# A fitted model's guesses for real and hypothetical materials (not calculations)

We ran ML-r2SCAN with HSE06 band edges on a substitutional Cl impurity at the O site in monoclinic CaS3O10 (P21/c, monoclinic) (remark: further charges may be stable) and found that its (0/+) thermodynamic transition level above the valence band edge is 3.16 eV.